Calculated results with some random noise added

3C-SiC in F-43m, vacancy left by a missing C atom next to a vacancy on the Si sublattice
functional: approximate HSE06
remark: v_Si can rearrange into a lower defect
neutral binding energy: 4.48 eV

monoclinic HfO2, first-neighbour pair formed by an extra N atom between lattice sites and one N atom in an interstitial position
functional: approximate HSE06
remark: N_i can rearrange into a lower defect
pair binding energy at total charge 0: 3.3 eV

Hf0.5Zr0.5O2 in hafnia's polar orthorhombic form, with Hf and Zr in alternate (001) planes, Ta_Hf-V_O complex
functional: approximate HSE06
remark: some electrons of Ta_Hf(-3) may be the host's own
energy released by the reaction Ta_Hf(-3) + v_O(0) → Ta_Hf–v_O(-3): 1.27 eV

theta-Al2O3 in C2/m, Ga_Al-Ga_Al pair
functional: approximate HSE06
binding energy with pair and constituents neutral: -0.21 eV

diamond cubic Si in Fd-3m, Au atom occupying a Si site next to a Mn atom at an interstitial site
functional: approximate HSE06
binding energy of the pair in charge state -1: 1.6 eV

α-quartz SiO2, Al replacing a Si atom next to Hf replacing a Si atom
functional: approximate HSE06
binding energy of the 0 complex: -0.11 eV

wurtzite GaN in P63mc, B on Ga's site next to Mn on Ga's site
functional: approximate HSE06
binding energy (positive if they attract) (Fermi level at mid-gap): 0.23 eV

monoclinic ZrO2 in P21/c, Y substituting for Zr paired with Sr on the Zr sublattice at nearest-neighbour distance
functional: approximate HSE06
remark: the host may rearrange around Sr_Zr–Y_Zr(0); the host may rearrange around Sr_Zr(0)
stabilization energy of the pair in Sr_Zr(0) + Y_Zr(0) → Sr_Zr–Y_Zr(0): 1 eV

ZB GaAs, one O atom in place of a host As atom as a nearest neighbour of the N_As substitutional defect
functional: approximate HSE06
remark: the host may rearrange around N_As–O_As(-1); the host may rearrange around O_As(-1)
stabilization energy of the pair in N_As(0) + O_As(-1) → N_As–O_As(-1): 0.08 eV

crystalline InGaZnO4, with Ga and Zn ordered in rows, F interstitial next to a single Sn atom replacing In
functional: approximate HSE06
remark: Sn_In–F_i(0) is lower with its parts further apart; Sn_In–F_i can rearrange into a lower defect; F_i can rearrange into a lower defect
neutral binding energy: 2.02 eV

wurtzite AlN, gallium replacing an aluminum atom next to scandium substituting for aluminum
functional: approximate HSE06
binding energy of the 0 complex: 0.12 eV

In0.5Ga0.5As, with In and Ga in alternate (001) planes (the real alloy is mostly random), nearest-neighbor pair of a missing In atom and substitutional Si on the Ga sublattice
functional: approximate HSE06
remark: Si_Ga–v_In(-1) can rearrange into a lower defect; Si_Ga–v_In can rearrange into a lower defect; v_In can rearrange into a lower defect
binding energy (positive if they attract) (Fermi level at mid-gap): 0.09 eV

hexagonal La2O3, interstitial hydrogen beside nitrogen substituting for oxygen
functional: approximate HSE06
binding energy of the neutral pair: 3.79 eV

ZrSiO4 in I41/amd, nearest-neighbour pair of F at a site normally held by O and the F_O substitutional defect
functional: approximate HSE06
fixed-charge binding energy (q = +2): 0.06 eV